Estimates for ideal, clean interfaces

dimolybdenum carbide (101) on top of barium zinc fluoride (010); ML-estimated r2SCAN+rVV10 (remark: this method failed a lab check: work of separation); work of separation per unit area 0.81 J/m²
sodium(110) on top of ZrMo2(100); ML-estimated r2SCAN+rVV10; work of separation per unit area 1.35 J/m²
magnesium bismuthate (100) on top of rhombohedral copper aluminum oxide (11-20); ML-estimated r2SCAN+rVV10; work of separation per unit area 1.68 J/m²
CaAg(111) on top of pentatungsten trisilicide (100); ML-estimated r2SCAN+rVV10; work of separation per unit area 1.98 J/m²
chromium tetraboride (001) on top of Cu3Au(111); ML-estimated r2SCAN+rVV10; work of separation per unit area 3.69 J/m²
lanthanum monotelluride (100) on top of NbRh3(111); ML-estimated r2SCAN+rVV10; work of separation per unit area 2.61 J/m²
titanium(0001) on top of neodymium oxyselenide (0001); ML-estimated r2SCAN+rVV10 (remark: this method failed a lab check: work of separation); work of separation per unit area 2.3 J/m²
Fm-3m Pt(110) on P4/nmm Bi2OS2(001); ML-estimated r2SCAN+rVV10 (remark: this method failed a lab check: work of separation); work of separation per unit area 1.88 J/m²
TiRu(110) on top of cesium hexachlorostannate (110); ML-estimated r2SCAN+rVV10 (remark: this method failed a lab check: work of separation); work of separation per unit area 1.23 J/m²
Cm ScAl3N4(010) [wurtzite (11-20)] on P63/mmc K3P(10-10); ML-estimated r2SCAN+rVV10; work of separation per unit area 0.72 J/m²
scandium monotelluride (10-10) on top of indium monoselenide (0001) (P-6m2); ML-estimated r2SCAN+rVV10 (remark: this method failed a lab check: work of separation); work of separation per unit area 0.17 J/m²
nickel monoaluminide (110)/Sn-terminated titanium tin carbide (0001) (211 MAX type) interface; ML-estimated r2SCAN+rVV10 (remark: this method has passed no lab check, and failed one on pairs that react); interface separation energy 2.06 J/m²
P-3m1 Ta2C(10-10) on Fm-3m K2PtCl6(100); ML-estimated r2SCAN+rVV10 (remark: this method failed a lab check: work of separation); work of separation per unit area 2.39 J/m²
P2/c MgWO4(010) on P41212 TeO2(101); ML-estimated r2SCAN+rVV10; work of separation per unit area 0.6 J/m²
I-42d MgGeP2(110) on I-42d MgSiAs2(110); ML-estimated r2SCAN+rVV10; work of separation per unit area 1.7 J/m²
CaAg(001) on top of platinum(111); ML-estimated r2SCAN+rVV10; work of separation per unit area 3.3 J/m²
P-3m1 MgBr2(0001) on Fm-3m BaF2(111); ML-estimated r2SCAN+rVV10; work of separation per unit area 0.21 J/m²
copper(100) on top of Zr3Al3C5(0001); ML-estimated r2SCAN+rVV10; work of separation per unit area 2.83 J/m²
P63/mmc Tc(10-10) on F-43m ScNiBi(110); ML-estimated r2SCAN+rVV10 (remark: this method failed a lab check: work of separation); work of separation per unit area 3.06 J/m²
calcium sulfide (100) on top of Cu2HgGeS4(110); ML-estimated r2SCAN+rVV10; work of separation per unit area 0.57 J/m²
thallium bromide (100) on top of Zr3GeO8(001); ML-estimated r2SCAN+rVV10; work of separation per unit area 0.23 J/m²
niobium triselenide (001) on top of Nb3Al2C(110); ML-estimated r2SCAN+rVV10; work of separation per unit area 2.2 J/m²
scandium monosilicide (010) on top of ilmenite-type calcium stannate (10-14); ML-estimated r2SCAN+rVV10 (remark: this method failed a lab check: work of separation); work of separation per unit area 2.21 J/m²
vanadium diboride (10-12) on top of trivanadium silicide (100); ML-estimated r2SCAN+rVV10; work of separation per unit area 4.5 J/m²